Estimated by a model fitted to DFT

ML-estimated HSE06 run on CuAu-type InGaAs2, nearest-neighbor pair of a Sn_Ga substitution and substitutional beryllium on the gallium sublattice, an ordered alloy finished: charge-neutral pair binding energy = 0.91 eV
ML-estimated HSE06 run on monoclinic HfO2, Ag_Hf-In_Hf pair finished: energy lowering upon pairing, Ag_Hf(0) + In_Hf(-1) → Ag_Hf–In_Hf(-1) = 0.55 eV
ML-HSE06 run on Hf0.5Zr0.5O2 in hafnia's polar orthorhombic form, with Hf and Zr in alternate (001) planes, K_Hf-Si_Hf pair (remark: shallow levels aren't counted) finished: thermodynamic charge transition level (+1/-1) from the valence band = 1.14 eV
surrogate r2SCAN run on SiC, 0 state of Si-site Mn with an adjacent Si vacancy, 3C finished: hopping barrier for long-range diffusion = 4.85 eV
ML-predicted HSE06 run on zinc-blende CdTe (F-43m), complex of Sc on the Cd site and a Zr_Cd substitution finished: binding energy evaluated at the valence band's top = -0.47 eV
ML-HSE06 run on wurtzite GaN, substitutional scandium on the gallium sublattice paired with yttrium in place of one gallium atom finished: binding energy for all-neutral constituents = 0 eV
ML-HSE06 run on diamond-cubic Ge (Fd-3m), N_Ge-Te_Ge complex finished: fixed-charge binding energy (q = +1) = 1.77 eV
ML-HSE06 run on rutile TiO2 (P42/mnm), Be_Ti substitution paired with an extra, interstitial C atom (remark: shallow levels aren't counted) finished: depth of the +2/0 level below the CBM = 1.06 eV
ML-predicted HSE06 run on zinc-blende ZnSe (F-43m), complex of an indium atom occupying a zinc site and an extra, interstitial oxygen atom finished: binding energy of the complex formed via In_Zn(+1) + O_i(0) → In_Zn–O_i(+1) = 0.07 eV
estimated HSE06 run on α-quartz SiO2, Br_O-V_Si pair (remark: shallow levels aren't counted) finished: ε(+1/0) referenced to the valence band edge = 1.99 eV
ML-predicted HSE06 run on zinc-blende GaAs (F-43m), Te substituting for As adjacent to an extra Li atom between lattice sites finished: binding energy (positive if they attract) (Te_As(+1) + Li_i(+1) → Te_As–Li_i(+2)) = -0.34 eV
ML-HSE06 run on wurtzite AlN (P63mc), nearest-neighbor pair of interstitial N and a Mn atom at an interstitial site finished: E_B (neutral) = 2.81 eV